{"formula": "(10-10)-oriented hexagonal Sc3MnGaS7 surface", "sg": "No. 173", "case": "from the bulk band edges", "xc": "ML-HSE06", "VBM depth below vacuum [eV]": 6.1}